BaZr0.25Ge0.75O3/PbHf0.25Ti0.75O3 on La0.5Bi0.5AlO3(001) by an ML model of a dielectric-dependent hybrid with spin–orbit coupling (remark: this method failed a lab check) → band offset CBM(PbHf0.25Ti0.75O3) − CBM(BaZr0.25Ge0.75O3) -0.46 eV
CaHf0.25Sn0.75O3/Sr0.5Pb0.5Zr0.25Ti0.75O3 on GdScO3(001) by an ML model of a dielectric-dependent hybrid with spin–orbit coupling (remark: this method failed a lab check) → band offset CBM(Sr0.5Pb0.5Zr0.25Ti0.75O3) − CBM(CaHf0.25Sn0.75O3) -1.32 eV
NaSb0.75Ta0.25O3/PbSnO3, coherently strained to (001)-oriented Sr0.5Pb0.5HfO3 by an ML model of a dielectric-dependent hybrid with spin–orbit coupling (remark: this method failed a lab check) → band offset CBM(PbSnO3) − CBM(NaTa0.25Sb0.75O3) 0.64 eV
LaScO3/NaNbO3 on SrSnO3(001) by an ML model of a dielectric-dependent hybrid with spin–orbit coupling (remark: this method failed a lab check) → band offset CBM(NaNbO3) − CBM(LaScO3) -2.90 eV
BaTiO3/BiSc0.25Al0.75O3, coherently strained to (001)-oriented K0.5Na0.5Ta0.75Nb0.25O3 by an ML model of a dielectric-dependent hybrid with spin–orbit coupling (remark: this method failed a lab check) → band offset CBM(BiAl0.75Sc0.25O3) − CBM(BaTiO3) 0.37 eV
PbZrO3/Sr0.5Ba0.5ZrO3, coherently strained to (001)-oriented Ba0.5Ca0.5Hf0.75Ge0.25O3 by an ML model of a dielectric-dependent hybrid with spin–orbit coupling (remark: this method failed a lab check) → band offset CBM(Ba0.5Sr0.5ZrO3) − CBM(PbZrO3) 0.99 eV
β-AlGaO3/β-In0.5Al1.5O3, coherently strained to (−201)-oriented β-Al0.5In0.25Ga1.25O3 by an ML model of a dielectric-dependent hybrid with spin–orbit coupling (remark: this method failed a lab check) → band offset CBM(β-Al1.5In0.5O3) − CBM(β-AlGaO3) 0.21 eV
BiLuO3/PbSnO3, coherently strained to (001)-oriented SrHf0.75Ti0.25O3 by an ML model of a dielectric-dependent hybrid with spin–orbit coupling (remark: this method failed a lab check) → band offset CBM(PbSnO3) − CBM(BiLuO3) -0.94 eV
β-Al0.75In0.5Ga0.75O3/β-In0.5Al1.5O3, coherently strained to (−201)-oriented β-Al0.25Ga1.75O3 by an ML model of a dielectric-dependent hybrid with spin–orbit coupling (remark: this method failed a lab check) → band offset CBM(β-Al1.5In0.5O3) − CBM(β-Al0.75In0.5Ga0.75O3) 0.82 eV
LaY0.25Sc0.75O3/LaIn0.5Sc0.5O3, coherently strained to (001)-oriented KTaO3 by an ML model of a dielectric-dependent hybrid with spin–orbit coupling (remark: this method failed a lab check) → band offset CBM(LaSc0.5In0.5O3) − CBM(LaSc0.75Y0.25O3) 0.18 eV
β-Ga0.5Al1.5O3/β-Al1.25In0.25Ga0.5O3, coherently strained to (010)-oriented β-Ga2O3 by an ML model of a dielectric-dependent hybrid with spin–orbit coupling (remark: this method failed a lab check) → band offset CBM(β-Al1.25In0.25Ga0.5O3) − CBM(β-Al1.5Ga0.5O3) -0.72 eV
CaSnO3/NaNbO3, coherently strained to (001)-oriented CaTiO3 by an ML model of a dielectric-dependent hybrid with spin–orbit coupling (remark: this method failed a lab check) → band offset CBM(NaNbO3) − CBM(CaSnO3) -1.30 eV
β-Al0.75In0.5Ga0.75O3/β-Al1.5In0.25Ga0.25O3, coherently strained to (010)-oriented β-Al0.25Ga1.75O3 by an ML model of a dielectric-dependent hybrid with spin–orbit coupling (remark: this method failed a lab check) → band offset CBM(β-Al1.5In0.25Ga0.25O3) − CBM(β-Al0.75In0.5Ga0.75O3) 1.07 eV
SrSnO3/KTa0.25Nb0.75O3 on PbSnO3(001) by an ML model of a dielectric-dependent hybrid with spin–orbit coupling (remark: this method failed a lab check) → band offset CBM(KTa0.25Nb0.75O3) − CBM(SrSnO3) -0.61 eV
BiScO3/PbTiO3, coherently strained to (001)-oriented SrTiO3 by an ML model of a dielectric-dependent hybrid with spin–orbit coupling (remark: this method failed a lab check) → band offset CBM(PbTiO3) − CBM(BiScO3) -1.00 eV
β-Ga1.5Al0.5O3/β-Ga0.75Al1.25O3, coherently strained to (001)-oriented β-Al0.5In0.25Ga1.25O3 by an ML model of a dielectric-dependent hybrid with spin–orbit coupling (remark: this method failed a lab check) → band offset CBM(β-Al1.25Ga0.75O3) − CBM(β-Al0.5Ga1.5O3) 0.71 eV
β-Al1.25In0.5Ga0.25O3/β-Al0.5In0.25Ga1.25O3, coherently strained to (001)-oriented β-In0.5Ga1.5O3 by an ML model of a dielectric-dependent hybrid with spin–orbit coupling (remark: this method failed a lab check) → band offset CBM(β-Al0.5In0.25Ga1.25O3) − CBM(β-Al1.25In0.5Ga0.25O3) -0.31 eV
β-Ga1.5Al0.5O3/β-In0.5Al0.5GaO3, coherently strained to (−201)-oriented β-Al0.25In0.25Ga1.5O3 by an ML model of a dielectric-dependent hybrid with spin–orbit coupling (remark: this method failed a lab check) → band offset CBM(β-Al0.5In0.5GaO3) − CBM(β-Al0.5Ga1.5O3) -0.15 eV
Sr0.5Ca0.5Zr0.75Sn0.25O3/SrTi0.75Hf0.25O3, coherently strained to (001)-oriented SrHf0.75Ti0.25O3 by an ML model of a dielectric-dependent hybrid with spin–orbit coupling (remark: this method failed a lab check) → band offset CBM(SrHf0.25Ti0.75O3) − CBM(Sr0.5Ca0.5Zr0.75Sn0.25O3) -2.04 eV
β-Al1.5In0.25Ga0.25O3/β-In0.5Al0.5GaO3, coherently strained to (−201)-oriented β-Al1.5Ga0.5O3 by an ML model of a dielectric-dependent hybrid with spin–orbit coupling (remark: this method failed a lab check) → band offset CBM(β-Al0.5In0.5GaO3) − CBM(β-Al1.5In0.25Ga0.25O3) -0.99 eV
β-AlGa0.75In0.25O3/β-AlGa0.5In0.5O3, coherently strained to (001)-oriented β-Ga2O3 by an ML model of a dielectric-dependent hybrid with spin–orbit coupling (remark: this method failed a lab check) → band offset CBM(β-AlIn0.5Ga0.5O3) − CBM(β-AlIn0.25Ga0.75O3) -0.40 eV
β-Ga0.75Al1.25O3/β-Ga2O3, coherently strained to (001)-oriented β-Ga2O3 by an ML model of a dielectric-dependent hybrid with spin–orbit coupling (remark: this method failed a lab check) → band offset CBM(β-Ga2O3) − CBM(β-Al1.25Ga0.75O3) -1.10 eV
β-Ga1.25Al0.75O3/β-In0.5Al0.5GaO3, coherently strained to (001)-oriented β-Al1.5In0.5O3 by an ML model of a dielectric-dependent hybrid with spin–orbit coupling (remark: this method failed a lab check) → band offset CBM(β-Al0.5In0.5GaO3) − CBM(β-Al0.75Ga1.25O3) -0.65 eV
CaGeO3/Sc0.5La0.5AlO3, coherently strained to (001)-oriented Ba0.5Sr0.5TiO3 by an ML model of a dielectric-dependent hybrid with spin–orbit coupling (remark: this method failed a lab check) → band offset CBM(La0.5Sc0.5AlO3) − CBM(CaGeO3) 2.77 eV